{"formula": "Au3Ru3Ga", "sg": "Cmcm", "xc": "ML-r²SCAN", "N(E_F) [per eV per atom]": 0.51}
{"formula": "monoclinic Sc2Al7IrPd4", "sg": "P2_1/m", "xc": "ML-r²SCAN", "N(E_F) [per eV per atom]": 0.44}
{"formula": "cubic Ca4MgRu", "sg": "F-43m", "xc": "ML-r²SCAN", "N(E_F) [per eV per atom]": 0.68}
{"formula": "Y6In5Al", "sg": "Cmmm", "xc": "ML-r²SCAN", "N(E_F) [per eV per atom]": 0.42}
{"formula": "TiSnS4", "sg": "C2/m", "xc": "ML-r2SCAN+rVV10", "N(E_F) [per eV per atom]": 0.044}
{"formula": "orthorhombic SrIrAl4", "sg": "Pmma", "xc": "ML-r²SCAN", "N(E_F) [per eV per atom]": 0.27}
{"formula": "rhombohedral Y3Cu8In", "sg": "R3m", "xc": "ML-r²SCAN", "N(E_F) [per eV per atom]": 0.46}
{"formula": "GaAgMo4Rh5Au5", "sg": "P4mm", "xc": "ML-r²SCAN", "N(E_F) [per eV per atom]": 0.53}
{"formula": "rhombohedral Sc4Ir2SnIn", "sg": "R-3m", "xc": "ML-r²SCAN", "N(E_F) [per eV per atom]": 0.47}
{"formula": "La2EuAl20Pd4", "sg": "R-3m", "xc": "ML-r²SCAN", "N(E_F) [per eV per atom]": 0.33}
{"formula": "Ba12Sr9Hf3Mg8", "sg": "P-4", "xc": "ML-r²SCAN", "N(E_F) [per eV per atom]": 0.9}
{"formula": "KSr8Al4Ir3O24", "sg": "Fm-3m", "xc": "ML-r²SCAN", "N(E_F) [per eV per atom]": 0.22}
{"formula": "rhombohedral Cu8Ga6In", "sg": "R-3", "xc": "ML-r²SCAN", "N(E_F) [per eV per atom]": 0.26}
{"formula": "orthorhombic Mg6Rh5Au", "sg": "Cmmm", "xc": "ML-r²SCAN", "N(E_F) [per eV per atom]": 0.39}
{"formula": "monoclinic Ca4Ni2Cu5", "sg": "P2/m", "xc": "ML-r²SCAN", "N(E_F) [per eV per atom]": 0.41}
{"formula": "tetragonal La2CaPt2", "sg": "P4/mbm", "xc": "ML-r²SCAN", "N(E_F) [per eV per atom]": 0.8}
{"formula": "BiPaV2O8", "sg": "I-4m2", "xc": "ML-r²SCAN", "N(E_F) [per eV per atom]": 0.12}
{"formula": "triclinic SrAg5S4", "sg": "P-1", "xc": "ML-r2SCAN+rVV10", "N(E_F) [per eV per atom]": 0.39}
{"formula": "Ta4Nb5Pd", "sg": "P4/mmm", "xc": "ML-r²SCAN", "N(E_F) [per eV per atom]": 1.1}
{"formula": "cubic Pt7Cu", "sg": "Fm-3m", "xc": "ML-r²SCAN", "N(E_F) [per eV per atom]": 1.2}
{"formula": "monoclinic ScInCoBi4Au2", "sg": "C2", "xc": "ML-r2SCAN+rVV10", "N(E_F) [per eV per atom]": 0.36}
{"formula": "monoclinic La5P4Se", "sg": "C2/m", "xc": "ML-r²SCAN", "N(E_F) [per eV per atom]": 0.23}
{"formula": "rhombohedral Ti2NbC2", "sg": "R-3m", "xc": "ML-r²SCAN", "N(E_F) [per eV per atom]": 0.55}
{"formula": "rhombohedral Sc2Ni3Sn2", "sg": "R3m", "xc": "ML-r²SCAN", "N(E_F) [per eV per atom]": 0.59}
{"formula": "tetragonal SrNi2", "sg": "I4_1/amd", "xc": "ML-r²SCAN", "N(E_F) [per eV per atom]": 0.7}
{"formula": "monoclinic RhCu2Si2", "sg": "C2/m", "xc": "ML-r²SCAN", "N(E_F) [per eV per atom]": 0.27}
{"formula": "orthorhombic Y2Au5In8Si2", "sg": "Fddd", "xc": "ML-r²SCAN", "N(E_F) [per eV per atom]": 0.33}
{"formula": "Mn6Sc2CN", "sg": "P-4m2", "xc": "ML-r²SCAN", "N(E_F) [per eV per atom]": 0.50}
{"formula": "orthorhombic Zr16CoNi7H16", "sg": "Fmm2", "xc": "ML-r²SCAN", "N(E_F) [per eV per atom]": 0.46}
{"formula": "tetragonal Ge5As4S", "sg": "I4/mmm", "xc": "ML-r²SCAN", "N(E_F) [per eV per atom]": 0.34}
{"formula": "orthorhombic La3Au2Ga9", "sg": "Immm", "xc": "ML-r²SCAN", "N(E_F) [per eV per atom]": 0.35}
{"formula": "Mg2In8CoRh", "sg": "Pmma", "xc": "ML-r²SCAN", "N(E_F) [per eV per atom]": 0.36}